At the ML-r²SCAN level, a neutral vacant Mn site in orthorhombic GaMnPtRh (Pmmm) (at the Mn-rich extreme) shows a formation energy of 1.77 eV.
At the ML-r²SCAN level, neutral V_Co in tetragonal CeCo2P2 (P4/nmm) (μ_Co at the Co-rich limit) shows a formation energy of 0.86 eV.
According to ML-r²SCAN, a neutral Na vacancy in Na3CaTbMo4O16 (P-1) (Na-rich) has a formation energy of 5.60 eV.
According to ML-r²SCAN, a neutral Al vacancy in La2Ag2Al3 (C2/m) (Al-rich) has a formation energy of 1.45 eV.
According to ML-r²SCAN, a neutral N vacancy in OsVN2 (Pnma) (N-rich) has a formation energy of 0.73 eV.
According to ML-r²SCAN, a neutral Pt vacancy in CaMgPt2P2 (P1) (Pt-rich) has a formation energy of 1.54 eV.
According to ML-r²SCAN, a neutral vacant O site in orthorhombic Na$_{2}$CrO$_{4}$ (sodium chromate(VI)) (Pnma) (at the O-rich extreme) has a formation energy of 3.86 eV.
According to ML-r²SCAN, a neutral vacant Zn site in monoclinic Ga$_{9}$Sc$_{4}$Ti$_{3}$Zn$_{3}$ (C2) (at the Zn-rich extreme) has a formation energy of 1.22 eV.